* I3NPu2 in C2/m, monoclinic: ML-r2SCAN+rVV10 hole effective mass 8.8 m₀
* Yb2Cr2C3 in C2/m, (100) surface: ML-r²SCAN electron work function 3.50 eV
* a-TiO2-La2O3-Nb2O5 (20.4 mol% La2O3 and 15.6 mol% Nb2O5, balance TiO2): ML-r2SCAN with HSE06's shift (remark: a learned potential made the glass; this method failed a lab check) predicted Tauc optical gap 4.32 eV
* La3RuTe in Pnma, orthorhombic: ML-r²SCAN E_form -0.94 eV per atom
* CdGa4P4S in R3m, rhombohedral, Zn atom occupying a Cd lattice site (Zn_Cd), in the growth that favours it most: ML-r2SCAN with HSE06 band edges (remark: further charges may be stable) midgap formation energy -0.01 eV
* Mo3Ir on amorphous ZrO2: ML-r²SCAN (remark: a learned potential made the glass) unrelaxed work of separation 3.03 J m⁻²
* Al2O3 with a Ba3Ta metal gate: ML-r²SCAN (remark: a learned potential made the glass) unrelaxed work of separation 2.45 J m⁻²
* Ag2Ca3Ni2Zn4 in P4/mmm, tetragonal: ML-PBEsol G 24.3 GPa
* LuBiO3 in Pnma, Zr on Lu's site: ML-HSE06 (remark: further charges may be stable) trap level Et − Ev (-/0) 3.13 eV
* YNi4Rh in P-6m2, (10-13) surface: ML-RPBE energy of nitrogen adsorption with the revised Perdew–Burke–Ernzerhof (RPBE) functional -0.79 eV
* Zn(0001) on RhSi(001) (FeSi structure): ML-r2SCAN+rVV10 (remark: this method failed a lab check) separation work 1.77 J m⁻²
* Ge2S6SnSr in C2/c, monoclinic: ML-r2SCAN and r2SCAN+rVV10 ε_inf 6.49